Surrogate-model predictions

beta-Ga2O3 (space group C2/m), N_O substitution next to Na at a Ga site by ML-HSE06 -> binding energy associated with N_O(+2) + Na_Ga(0) → N_O–Na_Ga(+2) 3.2 eV
zinc-blende ZnTe, Cl occupying one Te site paired with Na at a site normally held by Zn at nearest-neighbour distance by ML-estimated HSE06 -> binding energy (positive if they attract) (Fermi level at the conduction band's bottom) 0.39 eV
diamond-cubic Ge, first-neighbour pair formed by the O_Ge substitutional defect and substitutional Sn on the Ge site by estimated HSE06 -> binding energy for O_Ge(+2) + Sn_Ge(0) → O_Ge–Sn_Ge(+2) 0.54 eV
monoclinic HfO2, Li interstitial in the first coordination shell of Be at a site normally held by Hf by surrogate HSE06 -> binding energy with the Fermi level at mid-gap 1.81 eV
alpha-quartz SiO2 (space group P3221), missing oxygen atom paired with an extra, interstitial potassium atom by ML-predicted HSE06 -> association energy for v_O(0) + K_i(-1) → v_O–K_i(-1) 0.87 eV
4H-SiC (space group P63mc), one Au atom in place of a host Si atom as a nearest neighbour of Al on the Si sublattice by ML-HSE06 -> binding energy with pair and constituents neutral 0.49 eV
zircon, ZrSiO4, Lu-on-Zr substitution and one Mo atom in place of a host Si atom side by side by ML-predicted HSE06 -> charge-conserving binding energy for Lu_Zr(-1) + Mo_Si(+2) → Lu_Zr–Mo_Si(+1) 0.74 eV
wurtzite ZnO (space group P63mc), B in place of one Zn atom paired with a vacancy on the O site by ML-estimated HSE06 -> binding energy associated with B_Zn(+1) + v_O(0) → B_Zn–v_O(+1) -0.21 eV